Machine-learning estimates, not calculations

Formula  Theory  Remark  Work of separation [J/m²]
TiAl3(001)/FePt(101)  ML-r2SCAN+rVV10  -  4.12
Fm-3m Fe3Al(110) on R-3m KHoS2(10-14)  ML-r2SCAN+rVV10  this method failed a lab check: work of separation  1.42
CrB4(101)/ZnSnP2(100)  ML-r2SCAN+rVV10  this method failed a lab check: work of separation  1.6
P42/mnm TaO2(110) on Fm-3m Cu(111)  ML-r2SCAN+rVV10  -  1.49
YNi2(100)/YCu5(10-10)  ML-r2SCAN+rVV10  -  2.97
IrGe(001)/Dy2O2Te(101)  ML-r2SCAN+rVV10  this method failed a lab check: work of separation  1.28
P63/mmc Ti2GaC(0001) on Im-3m W(100)  ML-r2SCAN+rVV10  -  4.73
F-43m CuI(110) on P21/m ZrSe3(001)  ML-r2SCAN+rVV10  -  0.21
CaS(100)/RbSmSe2(10-14)  ML-r2SCAN+rVV10  -  0.47
bcc W(100)/ScPt(111)  ML-r2SCAN+rVV10  -  4.23
Pnma Co2Si(100) on Pm-3n Mo3Ga(110)  ML-r2SCAN+rVV10  -  5.39
NiSi2(111)/Pt3Si(11-1)  ML-r2SCAN+rVV10  -  3.12
V2C(010)/W5Si3(110)  ML-r2SCAN+rVV10  -  5.23
Pm-3m LaPd3(100) on P212121 As2O5(100)  ML-r2SCAN+rVV10  this method failed a lab check: work of separation  3.52
Pd(100)/Ni2In3(10-10)  ML-r2SCAN+rVV10  -  3.45
Cr(110)/BaMoO3(100)  ML-r2SCAN+rVV10  -  3.13
HoTl(111)/BaPd(010)  ML-r2SCAN+rVV10  -  1.34
TaBO4(100)/KCuO2(110)  ML-r2SCAN+rVV10  -  0.46
Pnma LaGaO3(001) on R-3m Sr3V2O8(01-12)  ML-r2SCAN+rVV10  -  1.17
PdSi(101)/RhSi(111)  ML-r2SCAN+rVV10  -  3.06
Ti5Si3(0001)/Co2AlSi2(0001)  ML-r2SCAN+rVV10  -  3.6
Ta(110)/Cs2TeCl6(111)  ML-r2SCAN+rVV10  this method failed a lab check: work of separation  2.05
Pm-3m ScPd3(111) on R-3m Al4C3(0001)  ML-r2SCAN+rVV10  this method failed a lab check: work of separation  1.89
Ca3WO6(001)/RbGeI3(110)  ML-r2SCAN+rVV10  -  0.27